monoclinic Sn3In2Ba2 (space group C2/m) by ML-r2SCAN -> intraband plasma frequency 3.2 eV
rhombohedral Bi3LaPbSi3O13 (space group R-3) by ML-HSE06 -> estimated energy gap 4.5 eV
monoclinic Cs2Na2B10O17 (space group C2/c) by ML-r2SCAN -> electron effective mass 0.6 m_0
largely disordered Ni3Sr on amorphous HfO2 with 4.5 O/nm² between them by ML-r2SCAN (remark: a learned potential made the glass) -> unrelaxed work of separation 3.1 J m-2